Estimated by a model fitted to DFT

surrogate HSE run on alpha-quartz SiO2 [P3221], C on Si's site next to interstitial Li (remark: shallow levels aren't counted) finished: (-/2-) thermodynamic transition level above the valence band edge = 7.55 eV
estimated HSE run on w-AlN, Al–Mn defect pair (Al_N–Mn_Al) (remark: shallow levels aren't counted) finished: (4+/3+) thermodynamic transition level above the valence band edge = 1.05 eV